Properties predicted by machine learning for real and hypothetical materials (not calculations).

SnSrSb (P4/nmm) by ML-PBEsol + SOC → resistivity at 300 K 51 μΩ cm
Ga4Mg5Ge (P4/mmm) by ML-DFT-r2SCAN → resistivity at 300 K 9 μΩ cm
Co2ThB2 (I4/mmm) by ML-DFT-r2SCAN → resistivity at 300 K 16 μΩ cm
Au2PtIr (I4132) by ML-PBEsol + SOC → resistivity at 300 K 24 μΩ cm
Mg2Zr (Fm-3m) by ML-DFT-r2SCAN → resistivity at 300 K 38 μΩ cm
Cd3Pd2Ba (P6/mmm) by ML-DFT-PBEsol → resistivity at 300 K 21 μΩ cm
PuSnAl (R3) by ML-DFT-r2SCAN → resistivity at 300 K 99 μΩ cm
ZrC (Fm-3m) by ML-DFT-PBEsol → resistivity at 300 K 16 μΩ cm
Y10As4Pt2Se5 (R-3m) by ML-DFT-r2SCAN → resistivity at 300 K 69 μΩ cm
GaAl3Hf8SbC3 (C2/m) by ML-DFT-r2SCAN → resistivity at 300 K 36 μΩ cm
Cu2Ge (Immm) by ML-DFT-r2SCAN → resistivity at 300 K 9 μΩ cm
Zr2Ag (Fm-3m) by ML-DFT-r2SCAN → resistivity at 300 K 37 μΩ cm
CaMgGe (P4/nmm) by ML-DFT-r2SCAN → resistivity at 300 K 79 μΩ cm
Ca5Al2Ni2 (Imma) by ML-DFT-r2SCAN → resistivity at 300 K 48 μΩ cm
Nb3ScC4 (Pm-3m) by ML-DFT-r2SCAN → resistivity at 300 K 27 μΩ cm
Ta3TiN6 (P21/c) by ML-DFT-PBEsol → resistivity at 300 K 101 μΩ cm
Ga6GeAsPAu (I4mm) by ML-PBEsol + SOC → resistivity at 300 K 30 μΩ cm
PtCa2Ge (Amm2) by ML-DFT-r2SCAN → resistivity at 300 K 45 μΩ cm
Y2NiAg2 (I4/mmm) by ML-DFT-r2SCAN → resistivity at 300 K 16 μΩ cm
V3P (Pm-3n) by ML-DFT-PBEsol → resistivity at 300 K 53 μΩ cm
Pt2Ni (Immm) by ML-DFT-PBEsol → resistivity at 300 K 6 μΩ cm
ZnRhRuTi (F-43m) by ML-DFT-r2SCAN → resistivity at 300 K 13 μΩ cm
OsCoCa2O6 (I4/m) by ML-DFT-PBEsol → resistivity at 300 K 73 μΩ cm
Y3MgN (Pm-3m) by ML-DFT-r2SCAN → resistivity at 300 K 90 μΩ cm
RuRh2Pt9 (P4/mmm) by ML-DFT-r2SCAN → resistivity at 300 K 21 μΩ cm
ordered Cu3Si0.875Ge0.125 (Fm-3m) by ML-DFT-PBEsol → resistivity at 300 K 9 μΩ cm
RhSr2As (P-3) by ML-DFT-PBEsol → resistivity at 300 K 75 μΩ cm
Al2Cu5 (Cccm) by ML-DFT-r2SCAN → resistivity at 300 K 6 μΩ cm
ScV2N3 (P-62m) by ML-DFT-r2SCAN → resistivity at 300 K 31 μΩ cm
IrSc6Se5 (C2/m) by ML-DFT-r2SCAN → resistivity at 300 K 141 μΩ cm
PtCoAs (P-62m) by ML-DFT-PBEsol → resistivity at 300 K 48 μΩ cm
Ga2Ni5Ge (I4/mmm) by ML-DFT-PBEsol → resistivity at 300 K 17 μΩ cm